Estimated by a model fitted to DFT

When In migration by the vacancy mechanism in SiC (F-43m) (3C, on C's site, paired with a vacancy of C, charge 0) is calculated with ML-HSE06, the migration barrier is 6.45 eV.